Values estimated by a neural network for known or invented materials (not simulated directly).

ML-r2SCAN meta-GGA run on a-Ti20.3Hf19.5O21.1N39.1 (remark: a learned potential made the glass) finished: εs = 31